Surrogate-model predictions

Compound; Case; Theory; Remark; +2/+1 charge-state transition energy above the VBM [eV]
α-Al2O3; In in place of one Al atom next to Mo in place of one Al atom; ML-estimated HSE06; shallow levels aren't counted; 2.65